Machine-learning estimates (not calculations).

With an ML model of the study of adsorption in HSE06 (starting from r2SCAN's structures), we obtain for a (10-14)-oriented surface of rhombohedral Si6N (R-3m, No. 166) an Ead of O using HSE06 of -1.3 eV.
With ML-r2SCAN+rVV10 with HSE06 band edges, we obtain for the Ir(110)–monolayer phosphorene interface (remark: this method failed a lab check) an Ec − EF at the interface of 0.5 eV.